# Properties predicted by machine learning (not calculations)

Formula, Symmetry, Case, Method, Work function φ [eV]
Zr6In2C5, R-3m, (10-17) surface, ML-DFT-r2SCAN, 3.59